Cl$_{4}$MnRb [P2/m] | ML-r2SCAN+U+rVV10 | formation energy: -1.62 eV per atom
IrLaSr [Pmma] | ML-r2SCAN | formation energy: -0.49 eV per atom